Estimates for ideal, clean interfaces

| compound | functional | remark | interfacial work of separation [J/m²] |
|---|---|---|---|
| Ag(100) [Fm3̄m] deposited on NbN(101̄0) [P6̄m2] | ML-r2SCAN+rVV10 | - | 1.82 |
| V₃Si(100) [Pm3̄n] deposited on WB(001) [I4₁/amd] | ML-r2SCAN+rVV10 | - | 4.35 |
| SrGa₄(103) [I4/mmm] deposited on GeO₂(110) [P4₂/mnm] | ML-r2SCAN+rVV10 | this method failed a lab check: work of separation | 1.1 |
| HoHg(110) [Pm3̄m] deposited on SnO₂(110) [P4₂/mnm] | ML-r2SCAN+rVV10 | this method failed a lab check: work of separation | 2.94 |
| MoSe₂(0001) [P6₃/mmc] deposited on CdBr₂(0001) [P6₃mc] [4H polytype] | ML-r2SCAN+rVV10 | - | 0.21 |
| NbGe₂(0001) [P6₂22] deposited on TaN(112̄0) [P6̄m2] | ML-r2SCAN+rVV10 | - | 3.52 |
| Cmcm YGe3(001) on P-3m1 Ti2O(0001) | ML-r2SCAN+rVV10 | - | 3.37 |
| Al₂O₃(100) [C2/m] deposited on TlCl(110) [Pm3̄m] | ML-r2SCAN+rVV10 | - | 0.6 |
| Pnma PtSi(100) on Pnma PtGe(001) | ML-r2SCAN+rVV10 | - | 3.24 |
| ZnSnP₂(110) [I4̄2d] deposited on PbTe(110) [Fm3̄m] | ML-r2SCAN+rVV10 | - | 0.59 |
| Pmmn Cu3Sn(100) on P-3m1 Mg3Sb2(0001) | ML-r2SCAN+rVV10 | this method failed a lab check: work of separation | 1.07 |
| Pt(001) bonded to Li₂CO₃(001) | ML-r2SCAN+rVV10 | this method failed a lab check: a work of adhesion's change between two substrates | 0.53 |
| ThRh₃(100) [Pm3̄m] deposited on Mo₂N(001) [I4₁/amd] | ML-r2SCAN+rVV10 | - | 4.57 |
| Mo₅Si₃(100) [I4/mcm] deposited on RbCaF₃(100) [Pm3̄m] | ML-r2SCAN+rVV10 | this method failed a lab check: work of separation | 0.83 |
| YInO₃(101̄0) [P6₃cm] deposited on CaPtO₃(011) [Cmcm] | ML-r2SCAN+rVV10 | - | 1.46 |
| K(110) bonded to PbF₂(110) | ML-r2SCAN+rVV10 | this method failed a lab check: a work of adhesion's change between two substrates | 0.49 |